# Output of a DFT surrogate for materials that may not exist (not first-principles results)

Calculations on hexagonal La3Sn (P6_3/mmc) with ML-DFT (r2SCAN) yield a shear modulus of 19.7 GPa.

Calculations on Ca5PdGa4 (P4/mmm) with ML-DFT (r2SCAN) yield a shear modulus of 25.5 GPa.

Calculations on Fe4Pd (R-3m) with ML-DFT (r2SCAN) yield a shear modulus of 68 GPa.

Calculations on Y6MgGa2Ir3Rh4 (Cmc21) with ML-DFT (r2SCAN) yield a shear modulus of 38.1 GPa.

Calculations on monoclinic TlAu(IO3)4 (C2) with ML-DFT (r2SCAN) yield a shear modulus of 13.0 GPa.

Calculations on monoclinic Nb5Sn2Te2 (C2/m) with ML-r2SCAN+rVV10 yield a shear modulus of 48.7 GPa.

Calculations on Sr2MgSn6 (P-3m1) with ML-DFT (r2SCAN) yield a shear modulus of 13.8 GPa.

With ML-DFT (r2SCAN), we obtain for Sc2AgAl (P4/mmm) a shear modulus of 41.9 GPa.

Calculations on Li2ScIO6 (P-4) with ML-DFT (r2SCAN) yield a shear modulus of 65 GPa.

With ML-r2SCAN+U, we obtain for monoclinic NaCo3CuF9 (P2/c) a shear modulus of 29.2 GPa.

With ML-DFT (r2SCAN), we obtain for CuTi2V2S6 (R-3) a shear modulus of 47.8 GPa.

Calculations on tetragonal Ca2PdAuN (P4/mmm) with ML-DFT (r2SCAN) yield a shear modulus of 39.0 GPa.

With ML-DFT (r2SCAN), we obtain for tetragonal LaCuIn5 (P4/mmm) a shear modulus of 24.6 GPa.

With ML-DFT (r2SCAN), we obtain for BaLaZnAmO5 (P2) a shear modulus of 50 GPa.

With ML-DFT (r2SCAN), we obtain for Ca4Ga7AlO16 (Pmn21) a shear modulus of 66 GPa.

Calculations on monoclinic CH5ClAsO3PZn (P2_1/c) with ML-r2SCAN+rVV10 yield a shear modulus of 9.6 GPa.